Rough figures, taken from calculations and perturbed at random.

The approximate DFT-r2SCAN value of the lowest energy found relative to the nearest pair (charge +2, 4.37 Å apart) for a nearest-neighbor Hf$_{\mathrm{Al}}$–Hf$_{\mathrm{Al}}$ pair in wurtzite AlN (P6$_3$mc, hexagonal) is about -0.36 eV.
When a nearest-neighbor Al$_{\mathrm{Si}}$–O$_{\mathrm{C}}$ pair in zincblende SiC is treated with approximate DFT-r2SCAN, the lowest energy found relative to the nearest pair (charge +1, 3.61 Å apart) is about 1.1 eV.
The approximate DFT-r2SCAN result for the lowest energy found relative to the nearest pair (charge -1, 3.98 Å apart) of a nearest-neighbor Nb$_{\mathrm{Mo}}$–V$_{\mathrm{S}}$ pair in molybdenite (MoS$_2$) (P6$_3$/mmc, hexagonal) is 0.0 eV.
Our approximate DFT-r2SCAN estimate of the lowest energy found relative to the nearest pair (charge 0, 4.64 Å apart) for a nearest-neighbor F$_{\mathrm{O}}$–Sr$_{\mathrm{La}}$ pair in rhombohedral perovskite AlLaO$_3$ is -0.20 eV.
The approximate DFT-r2SCAN lowest energy found relative to the nearest pair (charge +1, 3.53 Å apart) for a nearest-neighbor F$_{\mathrm{O}}$–In$_{\mathrm{Ga}}$ pair in monoclinic Ga$_2$O$_3$ is about -0.19 eV.
Property: lowest energy found relative to the nearest pair (charge 0, 4.57 Å apart); system: a nearest-neighbor Al$_{\mathrm{Ti}}$–F$_{\mathrm{O}}$ pair in rutile TiO$_2$ (P4$_2$/mnm, tetragonal) (remark: sensitive to the host's soft mode); approximate DFT-r2SCAN value: about -0.1 eV.
If you need the lowest energy found relative to the nearest pair (charge +2, 4.83 Å apart) for a nearest-neighbor F$_{\mathrm{O}}$–Sb$_{\mathrm{Sn}}$ pair in tetragonal rutile SnO$_2$, approximate DFT-r2SCAN gives -0.32 eV.
Here the lowest energy found relative to the nearest pair (charge -2, 4.45 Å apart) for Al on Hf's site next to N on O's site in monoclinic HfO2 (P21/c) is given by approximate DFT-r2SCAN as about -0.16 eV.
Property: lowest energy found relative to the nearest pair (charge +1, 5.45 Å apart); system: a nearest-neighbor Ga$_{\mathrm{Si}}$–Se$_{\mathrm{Si}}$ pair in c-Si; approximate DFT-r2SCAN value: 0.95 eV.
The value we adopt for the approximate DFT-r2SCAN lowest energy found relative to the nearest pair (charge -2, 3.73 Å apart) of a nearest-neighbor C$_{\mathrm{N}}$–Ca$_{\mathrm{Ga}}$ pair in hexagonal GaN is -1.05 eV.
Within the approximate DFT-r2SCAN approximation, the lowest energy found relative to the nearest pair (charge +1, 4.56 Å apart) for Li on Zn's site next to Si on Zn's site in wurtzite ZnO (P63mc) takes the value about 0.32 eV.
